# Estimates from a network trained on simulations for known or invented materials (not first-principles results)

Na6OH4 (space group R-3c)
functional: ML-r2SCAN+rVV10 shifted to the HSE06 gap
refractive index n (λ = 589 nm): 1.68